Machine-learning estimates, not calculations

## Hf(0001) on a CaZrO3(001) substrate
ML-predicted r²SCAN+rVV10 results
remark: this method failed a lab check: a work of adhesion's change between two substrates
W_sep: 2.3 J m-2

## P6/mmm ThNi2(10-10) on Pm-3m LaSn3(110)
ML-predicted r²SCAN+rVV10 results
W_sep: 3.08 J m-2

## trigonal ZrTe2(0001) on orthorhombic LaYO3(110)
ML-predicted r²SCAN+rVV10 results
remark: this method failed a lab check: work of separation
W_sep: 0.38 J m-2

## kagome CoSn(10-10) on orthorhombic Ru2Si(001)
ML-predicted r²SCAN+rVV10 results
W_sep: 4.49 J m-2

## Pm-3m LaPd3(100) on P4/mmm PdHg(101)
ML-predicted r²SCAN+rVV10 results
W_sep: 2.57 J m-2

## cubic AgBr(110) on SnSe(010) [Cmcm]
ML-predicted r²SCAN+rVV10 results
W_sep: 0.54 J m-2

## orthorhombic CrB(111) on perovskite KMgH3(100)
ML-predicted r²SCAN+rVV10 results
remark: this method failed a lab check: work of separation
W_sep: 0.66 J m-2

## tetragonal MoSi2(001) on antifluorite Li2O(111)
ML-predicted r²SCAN+rVV10 results
remark: this method failed a lab check: work of separation
W_sep: 0.54 J m-2

## Fddd TiSi2(111) on Fm-3m Rh(111)
ML-predicted r²SCAN+rVV10 results
W_sep: 4.42 J m-2

## Pm-3m Ni3Ge(100) on P4/nmm LaOCl(001)
ML-predicted r²SCAN+rVV10 results
remark: this method failed a lab check: work of separation
W_sep: 0.93 J m-2

## cubic LaSn3(110) on cubic La(111)
ML-predicted r²SCAN+rVV10 results
W_sep: 2.32 J m-2

## Fm-3m Al(110) on R-3c RhF3(10-14)
ML-predicted r²SCAN+rVV10 results
remark: this method failed a lab check: work of separation
W_sep: 3.75 J m-2